a PdCu3/SiGe(100) Schottky junction was studied in ML-r2SCAN with HSE06 band edges (remark: this method failed a lab check), where its electron barrier equals 0.7 eV.

a V2B3/GaN(0001) Schottky junction was studied in ML-r2SCAN with HSE06 band edges (remark: this method failed a lab check), where its electron barrier equals 1.1 eV.

Within ML-r2SCAN with HSE06 band edges, a Ni2Ga3/α-Ga2O3(0001) Schottky junction (remark: this method failed a lab check) is found to have an electron barrier of 1.1 eV.

an Y2C/GaN(000-1) Schottky junction was studied in ML-r2SCAN with HSE06 band edges (remark: this method failed a lab check), where its electron barrier equals 0.4 eV.

Hf2Pd on CdSe(0001) was studied in ML-r2SCAN with HSE06 band edges (remark: this method failed a lab check), where its electron barrier equals -0.5 eV.

a Fe5Si3/ZnO(000-1) Schottky junction was studied in ML-r2SCAN with HSE06 band edges (remark: this method failed a lab check), where its electron barrier equals -0.2 eV.

an Y3Au2/AlGaN2(0001) Schottky junction was studied in ML-r2SCAN with HSE06 band edges (remark: this method failed a lab check), where its electron barrier equals 1.2 eV.

TiIr on AlGaN2(0001) was studied in ML-r2SCAN with HSE06 band edges (remark: this method failed a lab check), where its electron barrier equals 1.5 eV.